Properties predicted by machine learning for possibly hypothetical materials (not calculations).

## H8 K1 Li3 N4 [#82]
ML-DFT (r2SCAN) results
I_IR of the strongest band: 634 km/mol

## actinium praseodymium iridium oxide AcPrIr2O6 [#4]
ML-DFT (r2SCAN) results
I_IR of the strongest band: 958 km/mol

## barium strontium ruthenium oxide Ba3SrRu2O9 [#15]
ML-r2SCAN and HSE06 results
I_IR of the strongest band: 2308 km/mol

## Bi4 Fe7 O24 Rh4 Y1 [#146]
ML-r2SCAN+U and HSE06 results
I_IR of the strongest band: 5561 km/mol

## F2 La2 O7 Ta2 [#1]
ML-DFT (r2SCAN) results
I_IR of the strongest band: 1969 km/mol

## O13 Pa2 Pd1 Sr4 Zr1 [#19]
ML-r2SCAN and HSE06 results
I_IR of the strongest band: 2680 km/mol

## As4 Bi4 Ra1 Se4 Zn1 [#2]
ML-DFT (r2SCAN) results
I_IR of the strongest band: 494 km/mol

## Ba3AlF9 [Pnma]
ML-DFT (r2SCAN) results
I_IR of the strongest band: 438 km/mol

## Ba1 Cu1 La1 O2 Se1 [#63]
ML-r2SCAN+rVV10 and r2SCAN results
I_IR of the strongest band: 1024 km/mol

## strontium zinc phosphide Sr2ZnP2 [#156]
ML-DFT (r2SCAN) results
I_IR of the strongest band: 1011 km/mol

## magnesium zinc cadmium selenide MgZn2Cd2Se5 [#119]
ML-r2SCAN+rVV10 and r2SCAN results
I_IR of the strongest band: 528 km/mol

## Ra2(AsO4)I [P21/c]
ML-DFT (r2SCAN) results
I_IR of the strongest band: 665 km/mol

## Be2 Mg29 Ni2 O35 V2 [#2]
ML-r2SCAN+U and HSE06 results
I_IR of the strongest band: 4657 km/mol

## Bi2 K9 Ni6 O18 Sb1 [#2]
ML-r2SCAN+U and HSE06 results
I_IR of the strongest band: 2197 km/mol

## CuMnF6 [R-3]
ML-r2SCAN+U and HSE06 results
I_IR of the strongest band: 1495 km/mol

## Al1 Ga1 Mg1 O2 Se2 [#1]
ML-r2SCAN+rVV10 and r2SCAN results
I_IR of the strongest band: 724 km/mol

## Gd6 I1 O12 [#148]
ML-r2SCAN and PBEsol+U results
I_IR of the strongest band: 4418 km/mol

## Bi4 S9 Sb2 [#15]
ML-r2SCAN+rVV10 and r2SCAN results
I_IR of the strongest band: 2270 km/mol

## sodium nitrate [#15]
ML-DFT (r2SCAN) results
I_IR of the strongest band: 920 km/mol

## Cu1 La1 Pu1 Se2 Te1 [#63]
ML-r2SCAN+rVV10 and r2SCAN results
I_IR of the strongest band: 346 km/mol

## Ca1 In1 N1 O1 [#29]
ML-DFT (r2SCAN) results
I_IR of the strongest band: 703 km/mol

## strontium indium gallium oxide Sr2InGaO5 [#36]
ML-DFT (r2SCAN) results
I_IR of the strongest band: 948 km/mol

## Ca3 N2 S1 Zn1 [#38]
ML-DFT (r2SCAN) results
I_IR of the strongest band: 1176 km/mol

## cobalt platinum gallium oxide CoPtGa2O6 [#54]
ML-r2SCAN+U and HSE06 results
I_IR of the strongest band: 1032 km/mol